Output of a DFT surrogate for possibly hypothetical materials (not first-principles results).

Calculations on the Si(100)–YZn interface, with Ge segregated at the interface with ML-r2SCAN meta-GGA yield an interfacial energy σ of -0.3 J m⁻².
With ML-r2SCAN meta-GGA, we obtain for ErGa3 on Si(001) an interfacial energy σ of 0.7 J m⁻².
With ML-r2SCAN meta-GGA, we obtain for the AlGaN2(0001)–PdGa interface an interfacial energy σ of 1.6 J m⁻².
With ML-r2SCAN meta-GGA, we obtain for the AlSb(110)–ScAg interface an interfacial energy σ of -0.3 J m⁻².
With ML-r2SCAN meta-GGA, we obtain for the BeTe(110)–Ta interface an interfacial energy σ of 0.9 J m⁻².
With ML-r2SCAN meta-GGA, we obtain for the c-BN(001)–Mo2B interface an interfacial energy σ of 4.4 J m⁻².
With ML-r2SCAN meta-GGA, we obtain for ScSi on O-terminated diamond(111) an interfacial energy σ of -6.2 J m⁻².
With ML-r2SCAN meta-GGA, we obtain for IrO2 on AlAs(001) an interfacial energy σ of -4.7 J m⁻².
Calculations on the 3C-SiC(110)–ScCo interface with ML-r2SCAN meta-GGA yield an interfacial energy σ of 1.5 J m⁻².
Calculations on the CdZnTe2(001)–Nb3Ga2 interface with ML-r2SCAN meta-GGA yield an interfacial energy σ of 1.0 J m⁻².
Calculations on Ta2B on BP(110) with ML-r2SCAN meta-GGA yield an interfacial energy σ of 1.9 J m⁻².
Calculations on the AlGaN2(0001)–ScPd2Ga interface with ML-r2SCAN meta-GGA yield an interfacial energy σ of 0.7 J m⁻².
With ML-r2SCAN meta-GGA, we obtain for the ZnTe(001)–ZrAg interface an interfacial energy σ of -0.1 J m⁻².
With ML-r2SCAN meta-GGA, we obtain for the InGaP2(110)–ZrMo2 interface an interfacial energy σ of -0.3 J m⁻².
Calculations on Zr2Cu on AlGaSb2(110) with ML-r2SCAN meta-GGA yield an interfacial energy σ of -0.3 J m⁻².
With ML-r2SCAN meta-GGA, we obtain for the diamond(111)–HfAl3 interface an interfacial energy σ of 3.0 J m⁻².